Estimates for ideal, clean interfaces

I4/mcm Mo5Si3(110) on P6222 NbGe2(10-10) was studied in ML-predicted r2SCAN+rVV10, where its ideal work of separation equals 3.6 J/m^2.
P63/mmc Ru2B3(10-10) on Cmme Pb2OClF(001) was studied in ML-predicted r2SCAN+rVV10 (remark: this method failed a lab check: work of separation), where its ideal work of separation equals 1.19 J/m^2.